# Values estimated by a neural network for materials that may not exist (not first-principles results)

Within an ML model of a dielectric-dependent hybrid + spin-orbit coupling, β-AlGaO3/β-AlIn0.25Ga0.75O3 on β-Al1.5In0.25Ga0.25O3(010) (remark: this method failed a lab check) is found to have a valence-band offset (β-AlGaO3 minus β-AlIn0.25Ga0.75O3) of 0.06 eV. the junction between AgTaO3 and SrSnO3 grown on SrTiO3(001) was studied in an ML model of a dielectric-dependent hybrid + spin-orbit coupling (remark: this method failed a lab check), where its valence-band offset (AgTaO3 minus SrSnO3) equals 1.30 eV. Within an ML model of a dielectric-dependent hybrid + spin-orbit coupling, the junction between β-Ga2O3 and β-AlGaO3 grown on β-Al1.25In0.25Ga0.5O3(−201) (remark: this method failed a lab check) is found to have a valence-band offset (β-Ga2O3 minus β-AlGaO3) of 0.20 eV. β-Al1.5In0.5O3/β-Al0.75Ga1.25O3 on β-Al0.5Ga1.5O3(010) was studied in an ML model of a dielectric-dependent hybrid + spin-orbit coupling (remark: this method failed a lab check), where its valence-band offset (β-Al1.5In0.5O3 minus β-Al0.75Ga1.25O3) equals -0.25 eV. Within an ML model of a dielectric-dependent hybrid + spin-orbit coupling, β-Al0.25Ga1.75O3/β-Sc2O3 on β-Al1.25In0.25Ga0.5O3(−201) (remark: this method failed a lab check) is found to have a valence-band offset (β-Al0.25Ga1.75O3 minus β-Sc2O3) of -0.12 eV. Within an ML model of a dielectric-dependent hybrid + spin-orbit coupling, the junction between β-Al1.25Ga0.75O3 and β-Al1.5Ga0.5O3 grown on β-Al0.5Ga1.5O3(−201) (remark: this method failed a lab check) is found to have a valence-band offset (β-Al1.25Ga0.75O3 minus β-Al1.5Ga0.5O3) of 0.10 eV. the junction between BaHf0.75Ge0.25O3 and BaSnO3 grown on BaHf0.25Sn0.75O3(001) was studied in an ML model of a dielectric-dependent hybrid + spin-orbit coupling (remark: this method failed a lab check), where its valence-band offset (BaHf0.75Ge0.25O3 minus BaSnO3) equals 0.19 eV. the junction between LaScO3 and Sr0.5Pb0.5TiO3 grown on LaYO3(001) was studied in an ML model of a dielectric-dependent hybrid + spin-orbit coupling (remark: this method failed a lab check), where its valence-band offset (LaScO3 minus Sr0.5Pb0.5TiO3) equals -0.81 eV. the junction between β-Al0.75In0.5Ga0.75O3 and β-Al0.25Ga1.75O3 grown on β-In0.25Ga1.75O3(−201) was studied in an ML model of a dielectric-dependent hybrid + spin-orbit coupling (remark: this method failed a lab check), where its valence-band offset (β-Al0.75In0.5Ga0.75O3 minus β-Al0.25Ga1.75O3) equals 0.20 eV. Within an ML model of a dielectric-dependent hybrid + spin-orbit coupling, Ba0.5Pb0.5Hf0.5Ti0.5O3/Ca0.5Pb0.5SnO3 on NaNbO3(001) (remark: this method failed a lab check) is found to have a valence-band offset (Ba0.5Pb0.5Hf0.5Ti0.5O3 minus Ca0.5Pb0.5SnO3) of -0.09 eV. the junction between Ca0.5Pb0.5ZrO3 and BaTiO3 grown on SrSnO3(001) was studied in an ML model of a dielectric-dependent hybrid + spin-orbit coupling (remark: this method failed a lab check), where its valence-band offset (Ca0.5Pb0.5ZrO3 minus BaTiO3) equals 0.76 eV. KTaO3/SrSnO3 on SrHf0.5Ge0.5O3(001) was studied in an ML model of a dielectric-dependent hybrid + spin-orbit coupling (remark: this method failed a lab check), where its valence-band offset (KTaO3 minus SrSnO3) equals 0.52 eV. the junction between SrSn0.5Ti0.5O3 and KTaO3 grown on LaScO3(001) was studied in an ML model of a dielectric-dependent hybrid + spin-orbit coupling (remark: this method failed a lab check), where its valence-band offset (SrSn0.5Ti0.5O3 minus KTaO3) equals -0.19 eV. Within an ML model of a dielectric-dependent hybrid + spin-orbit coupling, PbZrO3/KTa0.5Nb0.5O3 on Ba0.5Pb0.5SnO3(001) (remark: this method failed a lab check) is found to have a valence-band offset (PbZrO3 minus KTa0.5Nb0.5O3) of 0.61 eV. the junction between NaTaO3 and NaSbO3 grown on PbGeO3(001) was studied in an ML model of a dielectric-dependent hybrid + spin-orbit coupling (remark: this method failed a lab check), where its valence-band offset (NaTaO3 minus NaSbO3) equals 0.46 eV. the junction between LaAl0.25Y0.75O3 and SrHf0.5Ge0.5O3 grown on NaTa0.5Nb0.5O3(001) was studied in an ML model of a dielectric-dependent hybrid + spin-orbit coupling (remark: this method failed a lab check), where its valence-band offset (LaAl0.25Y0.75O3 minus SrHf0.5Ge0.5O3) equals 0.61 eV. Within an ML model of a dielectric-dependent hybrid + spin-orbit coupling, the junction between PbTiO3 and KNbO3 grown on NdGaO3(001) (remark: this method failed a lab check) is found to have a valence-band offset (PbTiO3 minus KNbO3) of 1.24 eV. Within an ML model of a dielectric-dependent hybrid + spin-orbit coupling, the junction between β-AlGaO3 and β-Al0.5In0.25Ga1.25O3 grown on β-Al0.25Ga1.75O3(010) (remark: this method failed a lab check) is found to have a valence-band offset (β-AlGaO3 minus β-Al0.5In0.25Ga1.25O3) of -0.11 eV. Within an ML model of a dielectric-dependent hybrid + spin-orbit coupling, β-AlGaO3/β-Al1.5In0.25Ga0.25O3 on β-In0.25Ga1.75O3(−201) (remark: this method failed a lab check) is found to have a valence-band offset (β-AlGaO3 minus β-Al1.5In0.25Ga0.25O3) of 0.07 eV. Within an ML model of a dielectric-dependent hybrid + spin-orbit coupling, the junction between β-Al0.75In0.5Ga0.75O3 and β-Al1.5Ga0.5O3 grown on β-Al0.75Ga1.25O3(001) (remark: this method failed a lab check) is found to have a valence-band offset (β-Al0.75In0.5Ga0.75O3 minus β-Al1.5Ga0.5O3) of 0.53 eV. the junction between NaTaO3 and CaSnO3 grown on SrTiO3(001) was studied in an ML model of a dielectric-dependent hybrid + spin-orbit coupling (remark: this method failed a lab check), where its valence-band offset (NaTaO3 minus CaSnO3) equals 0.42 eV. the junction between Na0.5Ag0.5NbO3 and KNbO3 grown on K0.5Ag0.5TaO3(001) was studied in an ML model of a dielectric-dependent hybrid + spin-orbit coupling (remark: this method failed a lab check), where its valence-band offset (Na0.5Ag0.5NbO3 minus KNbO3) equals 0.51 eV. the junction between β-Ga2O3 and β-Al0.75In0.5Ga0.75O3 grown on β-Al1.25In0.25Ga0.5O3(010) was studied in an ML model of a dielectric-dependent hybrid + spin-orbit coupling (remark: this method failed a lab check), where its valence-band offset (β-Ga2O3 minus β-Al0.75In0.5Ga0.75O3) equals -0.10 eV. Within an ML model of a dielectric-dependent hybrid + spin-orbit coupling, the junction between PbSn0.5Ti0.5O3 and YAl0.5Lu0.5O3 grown on NdScO3(001) (remark: this method failed a lab check) is found to have a valence-band offset (PbSn0.5Ti0.5O3 minus YAl0.5Lu0.5O3) of 0.58 eV. Within an ML model of a dielectric-dependent hybrid + spin-orbit coupling, Ba0.5Pb0.5ZrO3/BaZr0.75Ti0.25O3 on Ba0.5Sr0.5HfO3(001) (remark: this method failed a lab check) is found to have a valence-band offset (Ba0.5Pb0.5ZrO3 minus BaZr0.75Ti0.25O3) of 0.63 eV. Within an ML model of a dielectric-dependent hybrid + spin-orbit coupling, the junction between PbTiO3 and Ba0.5Pb0.5TiO3 grown on LaAlO3(001) (remark: this method failed a lab check) is found to have a valence-band offset (PbTiO3 minus Ba0.5Pb0.5TiO3) of 0.13 eV. the junction between β-Al1.25In0.5Ga0.25O3 and β-Al1.5Lu0.25Ga0.25O3 grown on β-Ga2O3(−201) was studied in an ML model of a dielectric-dependent hybrid + spin-orbit coupling (remark: this method failed a lab check), where its valence-band offset (β-Al1.25In0.5Ga0.25O3 minus β-Al1.5Lu0.25Ga0.25O3) equals 0.34 eV. LaGa0.5Lu0.5O3/KNbO3 on NaSbO3(001) was studied in an ML model of a dielectric-dependent hybrid + spin-orbit coupling (remark: this method failed a lab check), where its valence-band offset (LaGa0.5Lu0.5O3 minus KNbO3) equals 0.45 eV. Within an ML model of a dielectric-dependent hybrid + spin-orbit coupling, SrGeO3/Sr0.5Ca0.5ZrO3 on PbSn0.5Ti0.5O3(001) (remark: this method failed a lab check) is found to have a valence-band offset (SrGeO3 minus Sr0.5Ca0.5ZrO3) of 0.57 eV. the junction between NaTaO3 and LaAlO3 grown on LaInO3(001) was studied in an ML model of a dielectric-dependent hybrid + spin-orbit coupling (remark: this method failed a lab check), where its valence-band offset (NaTaO3 minus LaAlO3) equals -0.07 eV. Within an ML model of a dielectric-dependent hybrid + spin-orbit coupling, K0.5Na0.5SbO3/CaHf0.5Sn0.5O3 on BiGaO3(001) (remark: this method failed a lab check) is found to have a valence-band offset (K0.5Na0.5SbO3 minus CaHf0.5Sn0.5O3) of -0.13 eV. Within an ML model of a dielectric-dependent hybrid + spin-orbit coupling, the junction between K0.5Ag0.5NbO3 and BaGeO3 grown on BaHf0.25Ti0.75O3(001) (remark: this method failed a lab check) is found to have a valence-band offset (K0.5Ag0.5NbO3 minus BaGeO3) of 0.12 eV.